Please note that all values here are machine-learned estimates of the indicated method's results, not actual calculations or measurements. Some random noise has been added.

For reference, the ML-estimated r2SCAN+rVV10 relaxed work of separation for the NiAl(110)-on-VC(001) (rock salt structure) interface carrying 2.6 atoms of H per square nanometre (remark: this method has passed no lab check, and failed one on pairs that react) is 1.58 J/m².
The total neutral-cluster binding energy obtained with ML-estimated HSE06 for a vacant site bordered by three P and one B in substitutional positions in silicon is 6.04 eV.
Applied to H occupying one C site as a nearest neighbour of Bi at a site normally held by C in SiC (P63mc), ML-estimated HSE06 gives the neutral-state binding energy as 3.7 eV.
For the segregation energy (negative when the best interface site is more stable than a site inside the semiconductor) of an extra F atom between lattice sites at an interface site in the IrGe/Si(111) stack (remark: an idealized interface), ML-estimated r2SCAN yields -1.4 eV.
The relaxed work of separation (cost per unit area of detaching the film, with the impurity on the more favourable face) that ML-estimated r2SCAN+rVV10 assigns to an overlayer of K(110) on rock salt-type TiN(110) with 5.3 atoms/nm² of C at the buried interface (remark: this method has passed no lab check, and failed one on pairs that react) is 1.5 J/m2.
